Machine-learning estimates, not calculations

We ran ML-HSE06 on the Fe_Y–H_i pair in C-type O3Y2 (remark: shallow levels aren't counted) and found that its transition level above valence band (+2/+1) is 0.78 eV.
We ran ML-HSE06 on the N_O–S_O pair in wurtzite OZn (P63mc, hexagonal) (remark: shallow levels aren't counted) and found that its transition level above valence band (+3/+1) is 0.54 eV.
When the La_Ga–P_Ga pair in zinc blende AsGa is calculated with ML-HSE06 (remark: shallow levels aren't counted), the transition level above valence band (+2/0) is 0.82 eV.
When the S_Si–S_Si pair in 4H-CSi is calculated with surrogate HSE06 (remark: shallow levels aren't counted), the transition level above valence band (+3/+2) is 0.56 eV.